Rough figures, taken from calculations and perturbed at random.

For the work per unit area to separate the interface into two free surfaces for M'-GdTaO₄(001) grown on monoclinic ScAl₃N₄(010) [wurtzite (11-20)], the approximate r²SCAN+rVV10 value is about 2.61 J/m^2.
For a system consisting of P4/mbm Nb3B2(100) on P4/nmm ZrS(001), the approximate r²SCAN+rVV10 work per unit area to separate the interface into two free surfaces is 2.6 J/m^2.
In approximate r²SCAN+rVV10, the work per unit area to separate the interface into two free surfaces associated with trigonal CaCd₂As₂(0001) grown on rhombohedral TlErS₂(0001) is about 0.26 J/m^2.
Evaluating the work per unit area to separate the interface into two free surfaces for cubic LaSb(100) grown on cubic CoSi₂(111) with approximate r²SCAN+rVV10 gives about 1.59 J/m^2.
According to approximate r²SCAN+rVV10, the work per unit area to separate the interface into two free surfaces for Pmc21 AlInN2(100) [wurtzite (11-20)] on I-42d MgGeAs2(100) equals about 1.6 J/m^2.
Checked the approximate r²SCAN+rVV10 reversible work per unit area to separate the interface into two free surfaces for Tl(0001) bonded to ZrSi₂(001) (C49 structure) and got about 2.0 J/m^2.
In the approximate r²SCAN+rVV10 description of Rh(111) on Pb-ended PbTiO3(100) (tetragonal perovskite structure) (remark: this method failed a lab check: a work of adhesion's change between two substrates), the reversible work per unit area to separate the interface into two free surfaces is 1.6 J/m^2.
Property: reversible work per unit area to separate the interface into two free surfaces; system: NiAl(110) bonded to Si-ended W₅Si₃(110) (W5Si3 structure); approximate r²SCAN+rVV10 value: 3.12 J/m^2.
Based on approximate r²SCAN+rVV10, the work per unit area to separate the interface into two free surfaces for cubic TiW(100) [bcc (100)] grown on cubic ScN(100) (remark: this method failed a lab check: work of separation) is estimated at 3.79 J/m^2.
